Surrogate-model predictions

Compound	Method	Remark	Work of separation W$_{sep}$ [J m⁻²]
Li (110) coating on Al-ended Nb$_2$AlC (0001) (211 MAX structure)	ML-predicted r²SCAN+rVV10	this method has passed no lab check, and failed one on pairs that react	2.07